formula & symmetry & theory & bulk modulus of elasticity [GPa] \\
\hline
Al$_7$Zn$_2$Y$_3$ & No. 166 & ML-r2SCAN meta-GGA & 87 \\
PdGdO$_2$ & No. 194 & ML-r2SCAN meta-GGA & 127 \\